Estimated by a model fitted to DFT

trigonal Ta2C(0001) grown on rhombohedral KPrS2(0001) by ML-r2SCAN+rVV10 (remark: this method failed a lab check: work of separation) → ideal work of separation 0.46 J/m²
monoclinic Nb2Se3(10-1) grown on cubic ZnTe(110) by ML-r2SCAN+rVV10 (remark: this method failed a lab check: work of separation) → ideal work of separation 0.25 J/m²
hexagonal TaB2(10-12) grown on tetragonal MoO2(001) by ML-r2SCAN+rVV10 → ideal work of separation 2.8 J/m²
Fm-3m NaBr(100) on P-3m1 CaZn2As2(0001) by ML-r2SCAN+rVV10 → ideal work of separation 0.31 J/m²
cubic CeO2(111) grown on trigonal PtS2(0001) by ML-r2SCAN+rVV10 → ideal work of separation 0.39 J/m²
cubic CdSe(111)A grown on NaCl-type LiI(111) by ML-r2SCAN+rVV10 → ideal work of separation 0.58 J/m²
cubic Laves phase LuIr2(110) grown on tetragonal Nb5Si3(110) by ML-r2SCAN+rVV10 → ideal work of separation 5.33 J/m²
cubic TiN(100) grown on tetragonal Co2B(110) by ML-r2SCAN+rVV10 → ideal work of separation 2.91 J/m²